Calculated results with some random noise added

| compound | system | functional | binding energy (positive if they attract) (Ba_Hf(-2) + Y_Hf(-1) → Ba_Hf–Y_Hf(-3)) [eV] |
|---|---|---|---|
| monoclinic HfO2 | Ba-on-Hf substitution with one Y atom in place of a host Hf atom as its nearest neighbour | approximate HSE06 | -0.17 |